Estimated by a model fitted to DFT

zinc-blende GaAs, complex of a single Fe atom replacing Ga and Na at a site normally held by Ga at nearest-neighbour separation / estimated HSE06 (remark: shallow levels aren't counted) / energy of the 0/-1 transition above the valence band top 0.19 eV
rutile SnO2 [P42/mnm], first-neighbour pair formed by Zn occupying one Sn site and the Se-on-O substitution / ML-estimated HSE06 (remark: shallow levels aren't counted) / transition level above valence band (+2/0) 1.43 eV
bulk 2H-MoS2, Br_int(+3) / ML-predicted r2SCAN / migration barrier 0.99 eV
α-Al2O3, 0 state of W atom at an interstitial site / surrogate r2SCAN / long-range migration barrier 2.56 eV
In0.5Ga0.5As, with In and Ga in alternate (001) planes (the real alloy is mostly random), Hf on Ga's site next to Sn on In's site / ML-predicted HSE06 / binding energy of the pair in charge state +2 -0.25 eV
cubic BAs [F-43m], substitutional Ba on the B sublattice next to interstitial Fe / estimated HSE06 / binding energy with the Fermi level at the conduction band's bottom 0.47 eV
bixbyite In2O3, vacant In site immediately neighbouring Ca on the In sublattice / ML-estimated HSE06 / pair binding energy at total charge 0 1.2 eV
polar orthorhombic HfO2 [Pca21], nearest-neighbor pair of interstitial copper and tin at a hafnium site / ML-estimated HSE06 / binding energy for Sn_Hf(-2) + Cu_i(-1) → Sn_Hf–Cu_i(-3) 0.48 eV